{"formula": "CeHf2In9Se3", "sg": "R3m, #160", "xc": "ML-r²SCAN", "cohesive energy [eV/atom]": 3.67}